Hf5TePbRu8 (No. 156) by ML-r²SCAN → Young's modulus 218 GPa
Li2Se2O3 (P21/c) by ML-r²SCAN → highest polar longitudinal frequency 819 cm-1
Sr6BiIr (No. 139) by ML-r²SCAN → estimated band gap with spin-orbit coupling 0.00 eV
a-Hf6Se83Si11 by ML-r2SCAN+rVV10 (remark: a learned potential made the glass) → mean coordination 2.5
Ca6Y4B3SbO18 (No. 160) by ML-r2SCAN+SOC → conduction spin splitting 0.0 meV
LuBiY2 (No. 166) by ML-r²SCAN → vibrational free energy (50 K) 16.4 meV/atom
Ni5MgGa4 (No. 123) by ML-r²SCAN → reflectance (450 nm) 40.6 %
Y2Pt15Ag2 (No. 166) by ML-r²SCAN → interband ε2 (1.5 eV) 30.2